Compound & Space group & Method & Resistivity times mean free path along worst axis [×10⁻¹⁶ Ω m²] \\
\hline
In$_{4}$Ru$_{2}$NiSr & No. 166 & ML-r2SCAN & 59 \\
YHf12Bi13Te3Se4 & Pmmm & ML-r2SCAN & 189 \\